A fitted model's guesses for real and hypothetical materials (not simulated directly).

ML-r2SCAN run on tetragonal Si2Ag6Hg2GePbSe12 [I-4, no. 82] finished: ε_elec from r2SCAN = 9.4
ML-r²SCANh run on orthorhombic Ag47BiS24 [Amm2, no. 38] finished: high-frequency dielectric constant ε∞ = 7.61
ML-HSE06 run on triclinic ZnVO3F [P-1, no. 2] finished: high-frequency dielectric constant ε∞ = 4.04
ML-HSE06 run on cubic TiW2O8 [P213, no. 198] finished: high-frequency dielectric constant ε∞ = 3.75